To the reader: each result here is what a machine-learned model estimates the named functional would give, not a calculation or measurement. Some random noise has been added.

The ML-estimated HSE06 result for the neutral-pair binding energy (positive when the pair is more stable than its separate neutral parts) of a defect pair in CaF2 with the Br-on-F substitution next to one Ag atom in an interstitial position is -0.5 eV.
The short answer is that the ML-estimated r2SCAN best-site segregation energy for S on a host lattice site at the boundary between Si(001) and a film of amorphous In0.8Nb0.2O1.7 (remark: an idealized interface; a learned potential made the glass) is about -1.0 eV.
For reference, the ML-estimated r2SCAN impurity-modified work of separation for W(110) in contact with X2 oxyorthosilicate-type Y2SiO5(-111) across an interface containing 7.9 atoms/nm² of Al (remark: not checked against measurements) is about 1.63 J/m².
The predicted incremental interstitial binding energy for the defect in germanium made by adding the S interstitial to a single SeV defect (remark: all defects neutral), using ML-estimated HSE06, is 3.36 eV.
The ML-estimated r2SCAN relaxed separation work for Ag(001) on ZnO(10-10) (wurtzite structure) with N at a dose of 5.0e14 cm^-2 where the two meet (remark: not checked against measurements) is 0.04 J/m².
The short answer is that the ML-estimated HSE06 binding energy (drop in energy from two distant neutral defects to one neutral pair) for Pt on the Si sublattice in the first coordination shell of Bi substituting for O in orthorhombic Si2N2O is about 3.18 eV.
ML-estimated r2SCAN | an interface between ZrMo2 and SiGe(110) containing interstitial Zn (remark: an idealized interface) | dopant segregation energy | -3.24 eV
Estimated trapping energy (energy released when the neutral cluster binds one more neutral interstitial) for the complex formed when a single Hf interstitial joins the vacancy-dopant cluster Te4V in germanium (ML-estimated HSE06): 1.4 eV.
For the first-neighbour pair formed by a vacancy on the B sublattice and W substituting for B in cubic BN, the association energy (energy released on pairing, with all species neutral) expected from ML-estimated HSE06 is about 4.1 eV.
The pair binding strength (energy by which the neutral pair lies below its separate neutral constituents) for the nearest-neighbour pair of one Ni atom in an interstitial position and Sb on the O sublattice in Sc2O3 (Ia-3), according to ML-estimated HSE06, is 4.07 eV.
